Machine-learning estimates for known or invented materials (not calculations):

[ML-r2SCAN meta-GGA] Mn2Al3Si4 [P21/c], (102) surface: surface energy = 1.46 J/m2